Learned estimates of DFT results for materials that may not exist (not first-principles results)

With ML-r2SCAN+rVV10, we obtain for ScSe (100)/Rb₂S (111) (remark: this method failed a lab check) an interface separation energy of 0.22 J/m2.

With ML-r²SCAN, we obtain for InAlP₂ (001) with a Ti₄P₃ overlayer an interface energy of 0.62 J/m2.

Calculations on the (100) facet of Ca₂Al₂GeO₇ in P2₁, monoclinic (from the bulk band edges) with ML-HSE06 yield an ionization potential of 5.46 eV.

Calculations on Ba at the Cs position in Cs₂Ni₃S₄ in P6₃/mmc, hexagonal (in the growth limit that most favours this defect) with ML-r2SCAN+rVV10 with HSE06 band edges (remark: further charges may be stable) yield a formation energy with the Fermi level at midgap of 1.19 eV.

With ML-r2SCAN with HSE06 band edges, we obtain for CuAl on GaSb(001) (remark: this method failed a lab check) an n-type SBH of 0.31 eV.

Calculations on a film of ZrSi₂ (021) on BaTe (100), lattice match 2 with ML-r2SCAN+rVV10 with HSE06 band edges (remark: this method failed a lab check) yield an n-type SBH of 0.87 eV.

With ML-r2SCAN with HSE06 band edges, we obtain for Na at the Ge position in Ge₃Si₁₃ in P1, triclinic (in the growth limit that most favours this defect) (remark: further charges may be stable) a formation energy with the Fermi level at midgap of 3.03 eV.

With ML-r²SCAN, we obtain for the (110) surface of FeGe in Pm-3m a r²SCAN ΔE_ads(O) of 0.12 eV.

With ML-r2SCAN with HSE06 band edges, we obtain for Ti on Ge's site in GeO2 in P42/mnm (in the growth that favours it most) (remark: further charges may be stable) a formation energy with the Fermi level at midgap of 0.38 eV.

Calculations on Hf₉Np₃H₈S₈ in P2₁/c, monoclinic with ML-r²SCAN yield a bulk resistivity at room temperature of 95 uOhm cm.

Calculations on In₁₈.₆Hf₁₇.₉O₆₃.₆ glass with ML-r2SCAN with HSE06's shift (remark: a learned potential made the glass; this method failed a lab check) yield an estimated Tauc-plot optical bandgap of 3.52 eV.

With ML-r2SCAN with HSE06's shift, we obtain for Al₁₉.₇Ta₈.₅Hf₇O₆₄.₈ glass (remark: a learned potential made the glass; this method failed a lab check) an estimated Tauc-plot optical bandgap of 5.03 eV.

With ML-r2SCAN+rVV10, we obtain for WBiO₅ in Pc, monoclinic an estimated band gap of 1.07 eV.

Calculations on K₂BrClO₄ in C2/c, monoclinic with ML-r²SCAN yield a total (electronic + ionic) dielectric constant of 5.77.

Calculations on B₁₄H₁₈SnO₆ in P2₁/c, monoclinic with ML-r2SCAN+rVV10 yield an E_form of -0.54 eV atom⁻¹.

With ML-r²SCAN, we obtain for the (111) facet of MnNbBi₆Se₈ in Pmm2, orthorhombic a vacuum work function of 4.19 eV.

Calculations on BaSrTiO₄ in I4mm, tetragonal with ML-r²SCAN (remark: without LO-TO splitting) yield a highest phonon wavenumber at q = 0 (without LO–TO splitting) of 549 cm^-1.

Calculations on a dilute W solute in Ta in Im-3m with ML-r²SCAN yield a solution energy relative to the elemental solute of -0.17 eV.

Calculations on GaN (0001) with a Cu₂As overlayer with ML-r²SCAN yield an interface energy of 1.24 J/m2.

With ML-r2SCAN+U, with HSE06's ε∞, we obtain for Cr₅O₁₂ in P2₁/c, monoclinic a total (electronic + ionic) dielectric constant of 8.3.

Calculations on the (001) facet of Ba₂WO₅ in C2, monoclinic (from the bulk band edges) with ML-HSE06 yield an ionization potential of 4.77 eV.

With an ML model of the study of adsorption in HSE06 (starting from r2SCAN's structures), we obtain for the (001) facet of Cu₃PTe₄ in I4̄2m, tetragonal a ΔE_ads(CH₃) at the HSE06 level of 1.03 eV.

Calculations on amorphous Hf61Si39 oxynitride with 12% N with ML-r2SCAN+rVV10 (remark: a learned potential made the glass) yield a mass density of 6.80 g/cm³.

Calculations on Li₂Cu₆Ru₂Rh₃ in P3̄m1, trigonal with ML-r2SCAN+rVV10 yield a shear modulus μ of 68 GPa.